compound & symmetry & case & method & remark & result \\
\hline
Sn2InN & P63/mmc & (10-12) surface & ML-DFT-PBEsol & - & surface energy γ 0.47 J/m^2 \\
RbKFeBr4 & P-1 & - & ML-r2SCAN+U+rVV10 & - & effective mass of electrons 24.5 mₑ \\
CaSi$_{16}$Ta$_{15}$ & No. 8 & - & ML-DFT (r2SCAN) & - & bulk modulus K 193 GPa \\
MoPd$_{12}$ & No. 204 & - & ML-DFT (r2SCAN) & - & predicted energy band gap 0.00 eV \\
BaCrS$_{3}$ & No. 8 & absolute temperature 300 K & ML-DFT (r2SCAN) & - & isotope-pure lattice thermal conductivity (LTC) 1.55 W m⁻¹ K⁻¹ \\
BaSr3O4 & Cmmm & N on O's site & ML-hybrid DFT (HSE06) & further charges may be stable & (+1/0) defect level above the top of the valence band 0.94 eV \\
antimony & No. 166 & single cadmium impurity atom & ML-r2SCAN+rVV10 & - & enthalpy of solution from the pure element 0.38 eV \\
O$_{6}$Th$_{2}$Zr & No. 164 & - & ML-r2SCAN+rVV10 & - & predicted energy band gap 4.24 eV \\
Y0.5Bi0.5ScO3/NaSbO3 on KNb0.5Sb0.5O3(001) & - & - & an ML model of a dielectric-dependent hybrid+SOC & this method failed a lab check & conduction band offset of NaSbO$_{3}$ with respect to Y$_{0.5}$Bi$_{0.5}$ScO$_{3}$ -2.70 eV \\
Zr3Pt4Sb4 & I4/mmm & - & ML-DFT (r2SCAN) & - & predicted energy band gap 0.76 eV \\
Br$_{2}$Ca$_{2}$Cl$_{5}$Cs$_{3}$ & No. 2 & substitutional Sr on the Cs site (Sr$_{\mathrm{Cs}}$) & ML-DD-RSH-CAM & further charges may be stable & (+1/0) defect level above the top of the valence band 6.92 eV \\
Zn4Te3Se & R3m & N on Se's site & ML-r2SCAN+rVV10 with HSE06 band edges & further charges may be stable & (0/-1) defect level above the top of the valence band 0.06 eV \\
amorphous Al-Te-O (cation ratio Al:Te = 62:38) & - & - & ML-DFT (r2SCAN) & a learned potential made the glass & static k value 11.7 \\
PdCu on top of InGaP$_{2}$(110) & - & - & ML-DFT (r2SCAN) & - & interface energy E$_{int}$ -0.18 J/m^2 \\
SbICl2 & P-1 & - & ML-r2SCAN+rVV10 & - & hole mass 2.35 mₑ \\
crystalline Co$_{3}$TaC$_{4}$ on a-Al$_{2}$O$_{3}$ & - & - & ML-DFT (r2SCAN) & a learned potential made the glass; this method failed a lab check & effective work function 4.37 eV \\
low-temperature 2H-barium manganite & - & - & ML-r2SCAN+U and HSE06 & - & static relative permittivity 19.0 \\
ErAg2SF5 & R-3, No. 148 & at 300 K & ML-DFT (r2SCAN) & - & isotope-pure lattice thermal conductivity (LTC) 0.72 W m⁻¹ K⁻¹ \\
Br$_{10}$Cl$_{12}$IPb$_{3}$Tl$_{6}$ & No. 2 & - & ML-HSEsol & - & predicted energy band gap 1.29 eV \\
MoO$_{6}$Sr$_{2}$W & No. 14 & - & ML-r2SCAN+U & - & G 72 GPa \\
AlInO$_{3}$ & No. 62 & O monovacancy (V$_{\mathrm{O}}$) & ML-r2SCAN with HSE06 band edges & further charges may be stable & (0/-1) defect level above the top of the valence band 4.48 eV \\
NbY on a-Al$_{2}$O$_{3}$, interfacial oxygen 2 nm⁻² & - & - & ML-DFT (r2SCAN) & a learned potential made the glass; this method failed a lab check & effective work function 3.34 eV \\
Ra5Ni5S9O6 & P63/mmc & Ra migration by the vacancy mechanism, charge: 2, path: the easiest & ML-r2SCAN+U on a learned potential's paths & - & migration barrier 1.46 eV \\
monolayer gallium(II) sulfide on a vanadium diselenide electrode & - & - & ML-r2SCAN+rVV10 & - & unrelaxed work of separation W$_{sep}$ 0.26 J/m^2 \\
Nb$_{3}$Ir on top of InGaP$_{2}$(110) & - & - & ML-r2SCAN with HSE06 band edges & this method failed a lab check & n-SBH 0.77 eV \\
Bi$_{2}$LuNa$_{3}$Se$_{6}$ & No. 12 & - & ML-r2SCAN+rVV10 & - & bulk modulus K 43.1 GPa \\
AgLuTe$_{2}$ & No. 12 & Te interstitial (Te$_{\mathrm{i}}$) & ML-r2SCAN with HSE06 band edges & further charges may be stable & (0/-1) defect level above the top of the valence band 1.09 eV \\
potassium bismuth tungstate(10-1) surface & No. 15 & from the bulk band edges & ML-DFT (r2SCAN) & - & VBM depth below vacuum 7.08 eV \\
Lu$_{2}$O$_{5}$Se$_{2}$Zr$_{2}$ & No. 139 & - & ML-DFT (r2SCAN) & - & electronic dielectric constant 5.43 \\
In$_{2}$MoO$_{6}$ & No. 66 & - & ML-hybrid DFT (HSE06) & - & predicted energy band gap 2.40 eV \\
Dy$_{2}$O$_{10}$Rb$_{5}$Sc$_{3}$ & No. 13 & - & ML-r2SCAN+rVV10 & - & bulk modulus K 100 GPa \\
bismuth-II & - & single barium impurity atom & ML-r2SCAN+rVV10 & - & enthalpy of solution from the pure element -1.81 eV \\